Within ML-r2SCAN+rVV10 with HSE06 band edges, the MoTe2 monolayer/Au (110) interface (remark: this method failed a lab check) is found to have a Schottky barrier height for electrons of 0.54 eV.
As2BeSn (P-4m2, No. 115) was studied in ML-HSE06, where its predicted VBM–CBM gap equals 0.94 eV.
ErCu4Be (R3m) was studied in ML-r2SCAN, where its formation energy per atom equals -0.20 eV atom⁻¹.
SiN (0001) (P63/mmc) covered by orthorhombic Ag5SbS4 (010) was studied in ML-r2SCAN+rVV10 with HSE06 band edges, where its valence band offset of the film with respect to the substrate equals -0.30 eV.